Surrogate-model predictions

Formula & Theory & Remark & Result \\
\hline
In(101)/FeNi(001) interface & ML-r2SCAN+rVV10 & - & work per unit area to separate the interface into two free surfaces 2.37 J/m² \\
BaMoO3(111)/Au(100) interface & ML-r2SCAN+rVV10 & - & work per unit area to separate the interface into two free surfaces 2.75 J/m² \\
Cu(100)/Co2B(110) interface & ML-r2SCAN+rVV10 & - & work per unit area to separate the interface into two free surfaces 3.74 J/m² \\
AuSn4(010)/LaSb(100) interface & ML-r2SCAN+rVV10 & - & work per unit area to separate the interface into two free surfaces 0.97 J/m² \\
TbMg(100)/BeO(10-10) interface & ML-r2SCAN+rVV10 & this method failed a lab check: work of separation & work per unit area to separate the interface into two free surfaces 1.41 J/m² \\
MoSi2(110)/MoO3(100) interface & ML-r2SCAN+rVV10 & this method failed a lab check: work of separation & work per unit area to separate the interface into two free surfaces 1.54 J/m² \\
Fm-3m AcH2(110) on P4/mbm Hf3Si2(110) & ML-r2SCAN+rVV10 & - & work per unit area to separate the interface into two free surfaces 1.86 J/m² \\
P63/mmc Tm(10-10) on Pm-3m HfRu(110) & ML-r2SCAN+rVV10 & - & work per unit area to separate the interface into two free surfaces 3.28 J/m² \\
ScGe(111)/YCu5(10-10) interface & ML-r2SCAN+rVV10 & - & work per unit area to separate the interface into two free surfaces 2.28 J/m² \\
Ru(10-11)/KMgF3(110) interface & ML-r2SCAN+rVV10 & this method failed a lab check: work of separation & work per unit area to separate the interface into two free surfaces 0.67 J/m² \\
Fm-3m TbAs(100) on Fm-3m Pb(111) & ML-r2SCAN+rVV10 & - & work per unit area to separate the interface into two free surfaces 0.74 J/m² \\
I-42d AgGaTe2(101) on R-3m CuRhO2(10-14) & ML-r2SCAN+rVV10 & - & work per unit area to separate the interface into two free surfaces 1.16 J/m² \\
Re(0001) on B-ended ZrB2(0001) (aluminium diboride structure) & ML-r2SCAN+rVV10 & this method has passed no lab check, and failed one on pairs that react & reversible work per unit area to separate the interface into two free surfaces 5.89 J/m² \\
P63/mmc Be(0001) on P21/m TaSe3(10-1) & ML-r2SCAN+rVV10 & - & work per unit area to separate the interface into two free surfaces 0.38 J/m² \\
Nb3Pt(110)/hexagonal NbN(10-10) interface & ML-r2SCAN+rVV10 & - & work per unit area to separate the interface into two free surfaces 4.23 J/m² \\
In(001)/TiSi(110) interface & ML-r2SCAN+rVV10 & - & work per unit area to separate the interface into two free surfaces 1.68 J/m² \\